These calculated values have been blurred a little, so none is exact

{"formula": "h-BN", "sg": "P63/mmc", "case": "N on B's site next to N on B's site", "xc": "approximate HSE06", "transition level above valence band (+2/+1) [eV]": 0.94}
{"formula": "diamond-cubic elemental silicon", "sg": "Fd-3m, cubic", "case": "interstitial He (He(i)) diffusion, q = 0", "xc": "approximate r²SCAN", "migration barrier (in all three dimensions) [eV]": 0.58}
{"formula": "theta-aluminium oxide", "case": "defect pair of a Si dopant on an Al site and a missing O atom", "xc": "approximate HSE06", "remark": "Si_Al–v_O(+3) has rearranged away from the named sites", "transition level above valence band (+3/+1) [eV]": 3.23}
{"formula": "monoclinic HfO2", "sg": "P21/c", "case": "C on O's site next to W on Hf's site", "xc": "approximate HSE06", "remark": "the host may rearrange around C_O–W_Hf(+4); C_O–W_Hf can rearrange into a lower defect", "binding energy (positive if they attract) (C_O(+3) + W_Hf(+1) → C_O–W_Hf(+4)) [eV]": 0.26}
{"formula": "monoclinic ZrO2", "sg": "P21/c", "case": "N on O's site next to Si on Zr's site", "xc": "approximate HSE06", "transition level below conduction band (+3/+2) [eV]": 2.72}